glassy Zr0.53Sr0.25Si0.22O1.75 by ML-r2SCAN with HSE06's shift (remark: a learned potential made the glass; this method failed a lab check) → estimated Tauc band gap 5.4 eV
amorphous Co59Zr41 oxide by ML-r2SCAN with HSE06's shift (remark: a learned potential made the glass; this method failed a lab check) → estimated Tauc band gap 4.1 eV
amorphous Y40La40Hf20 oxynitride with 40% N by ML-r2SCAN with HSE06's shift (remark: a learned potential made the glass; this method failed a lab check) → estimated Tauc band gap 3.1 eV
amorphous Nb39Zn25Se36 by ML-r2SCAN with HSE06's shift (remark: a learned potential made the glass; this method failed a lab check) → estimated Tauc band gap 2.1 eV
glassy Ge14Se75Si11 by ML-r2SCAN with HSE06's shift (remark: a learned potential made the glass; this method failed a lab check) → estimated Tauc band gap 1.8 eV
glassy SiAlOxNy (Si:Al = 72:28, O:N = 50:50) by ML-r2SCAN with HSE06's shift (remark: a learned potential made the glass; this method failed a lab check) → estimated Tauc band gap 5.2 eV
amorphous Sn61Hf27In12 oxide by ML-r2SCAN with HSE06's shift (remark: a learned potential made the glass; this method failed a lab check) → estimated Tauc band gap 3.0 eV
glassy Sb4Se91Te5 by ML-r2SCAN with HSE06's shift (remark: a learned potential made the glass; this method failed a lab check) → estimated Tauc band gap 1.3 eV
amorphous Si92Fe8 oxide by ML-r2SCAN with HSE06's shift (remark: a learned potential made the glass; this method failed a lab check) → estimated Tauc band gap 5.7 eV
amorphous Si84P9Y7 oxide by ML-r2SCAN with HSE06's shift (remark: a learned potential made the glass; this method failed a lab check) → estimated Tauc band gap 7.0 eV
amorphous Ga23Y19S37Se21 by ML-r2SCAN with HSE06's shift (remark: a learned potential made the glass; this method failed a lab check) → estimated Tauc band gap 2.6 eV
glassy Al0.6Y0.37Zr0.03O1.515 by ML-r2SCAN with HSE06's shift (remark: a learned potential made the glass; this method failed a lab check) → estimated Tauc band gap 5.7 eV
amorphous Al45Si35Hf20 oxynitride with 47% N by ML-r2SCAN with HSE06's shift (remark: a learned potential made the glass; this method failed a lab check) → estimated Tauc band gap 4.2 eV
amorphous B43Si33Al24 oxide by ML-r2SCAN with HSE06's shift (remark: a learned potential made the glass; this method failed a lab check) → estimated Tauc band gap 7.3 eV
amorphous Ni58Zr25Fe17 oxide by ML-r2SCAN with HSE06's shift (remark: a learned potential made the glass; this method failed a lab check) → estimated Tauc band gap 4.1 eV
glassy Y0.62Bi0.38O1.5 by ML-r2SCAN with HSE06's shift (remark: a learned potential made the glass; this method failed a lab check) → estimated Tauc band gap 3.4 eV
amorphous B50Al38Si12 oxynitride with 8% N by ML-r2SCAN with HSE06's shift (remark: a learned potential made the glass; this method failed a lab check) → estimated Tauc band gap 6.3 eV
amorphous Se52Te48 by ML-r2SCAN with HSE06's shift (remark: a learned potential made the glass; this method failed a lab check) → estimated Tauc band gap 0.7 eV
glassy CaAlSiOxNy (Ca:Al:Si = 46:33:21, O:N = 83:17) by ML-r2SCAN with HSE06's shift (remark: a learned potential made the glass; this method failed a lab check) → estimated Tauc band gap 4.8 eV
glassy Ga27Ge7S66 by ML-r2SCAN with HSE06's shift (remark: a learned potential made the glass; this method failed a lab check) → estimated Tauc band gap 2.4 eV
glassy SiAlOxNy (Si:Al = 50:50, O:N = 90:10) by ML-r2SCAN with HSE06's shift (remark: a learned potential made the glass; this method failed a lab check) → estimated Tauc band gap 5.9 eV
glassy Ge62S16Te22 by ML-r2SCAN with HSE06's shift (remark: a learned potential made the glass; this method failed a lab check) → estimated Tauc band gap 0.4 eV
glassy In19Se10Sn7Te64 by ML-r2SCAN with HSE06's shift (remark: a learned potential made the glass; this method failed a lab check) → estimated Tauc band gap 0.6 eV
glassy Ge17P15Se45Si23 by ML-r2SCAN with HSE06's shift (remark: a learned potential made the glass; this method failed a lab check) → estimated Tauc band gap 1.4 eV
glassy Te0.69La0.26Al0.05O1.845 by ML-r2SCAN with HSE06's shift (remark: a learned potential made the glass; this method failed a lab check) → estimated Tauc band gap 3.8 eV
amorphous Ge91Ga9 oxide by ML-r2SCAN with HSE06's shift (remark: a learned potential made the glass; this method failed a lab check) → estimated Tauc band gap 4.7 eV
glassy Ge40Se11Te49 by ML-r2SCAN with HSE06's shift (remark: a learned potential made the glass; this method failed a lab check) → estimated Tauc band gap 0.5 eV
glassy Ge22Se11Te67 by ML-r2SCAN with HSE06's shift (remark: a learned potential made the glass; this method failed a lab check) → estimated Tauc band gap 0.7 eV
glassy La0.58Hf0.22Si0.2O1.71 by ML-r2SCAN with HSE06's shift (remark: a learned potential made the glass; this method failed a lab check) → estimated Tauc band gap 5.6 eV
amorphous In9Ge7Se66Te18 by ML-r2SCAN with HSE06's shift (remark: a learned potential made the glass; this method failed a lab check) → estimated Tauc band gap 1.1 eV
glassy Ba32Ge23Se45 by ML-r2SCAN with HSE06's shift (remark: a learned potential made the glass; this method failed a lab check) → estimated Tauc band gap 2.0 eV
amorphous Hf69Nb20Ge11 oxide by ML-r2SCAN with HSE06's shift (remark: a learned potential made the glass; this method failed a lab check) → estimated Tauc band gap 4.4 eV